Approximate values: calculated results with some random noise added.

Estimated highest saddle-point energy for solute jumps for Zr migration by the vacancy mechanism in Mo (Im-3m, bcc, on Mo's site, paired with a vacancy of Mo) (approximate DFT-r2SCAN): about 0.56 eV.
The approximate DFT-HSE06 energy barrier for migration within the (0 0 1) plane for In_i diffusion in hexagonal BN (singly positive) is 0.51 eV.
Applied to the tetragonal CrO2(100)/monoclinic ZrO2(110) interface (remark: this method failed a lab check: work of separation), approximate r²SCAN+rVV10 gives the work of separation W_sep as 0.98 J/m^2.
System: the Ga-doped a-Ti0.50(Si,Ge)0.50/Si0.5Ge0.5 contact (sample 1, dopant on Ge site 4 in plane 4, with 2 Ge and 2 Si neighbors); functional: approximate r²SCAN (VASP, unrelaxed, k points: 2); ΦBn shift: about 0.83 eV.
The short answer is that the approximate DFT-HSE06 association energy (energy cost of separating the pair) for neutral defects for the Ca_Ga–V_Ga center in β-Ga2O3 (remark: Ca_Ga–v_Ga(0) can rearrange into a lower defect; Ca_Ga–v_Ga can rearrange into a lower defect; v_Ga can rearrange into a lower defect) is 1.52 eV.
For the Al_Ga–Ca_Ga center in beta-Ga2O3 (C2/m), the approximate DFT-HSE06 association energy (energy cost of separating the pair) for Fermi level at the host's own trapped hole's level is -0.27 eV.
Checked the approximate DFT-HSE06 metastable (4+/3+) thermodynamic transition level below the conduction band edge for the V_O–V_O center in rhombohedral AlLaO3 and got about 1.6 eV.
For rhombohedral GeSb2Te4(0001) on a tetragonal Sr4As2O(101) substrate, we find the approximate r²SCAN+rVV10 with HSE06 band edges band offset CBM(film) − CBM(substrate) to be -1.3 eV.
Applied to the Co Σ9(114) GB (model 2) with two interstitial F atoms at positions 1 and 3, approximate LDA (VASP) gives the mean segregation energy ΔE_seg per point defect as -1.70 eV.
Turning to the SiC(110) [F-43m]/skutterudite CoSb3(110) interface, the approximate r²SCAN+rVV10 work of separation W_sep amounts to 2.04 J/m^2.
Turning to Si0.5Ge0.5 on (001) Si with Bi substitution for either Ge or Si at the interface (areal density 1.69 × 10¹⁴ cm⁻²) (remark: the alloy is an ordered stand-in), the approximate DFT-r2SCAN interfacial segregation energy relative to bulk Si0.5Ge0.5 amounts to 0.0 eV.
With the approximate HSE06 + SOC functional, the band offset CBM(second layer) − CBM(first layer) for In0.625Al0.375As0.3125P0.6875/Al0.8125Ga0.1875As on GaAs(001) works out to 0.10 eV.
In approximate DFT-r2SCAN, the migration barrier for 3D diffusion associated with Ta_i diffusion in zinc-blende BN (doubly positive, unpaired electrons: 1) is about 2.50 eV.
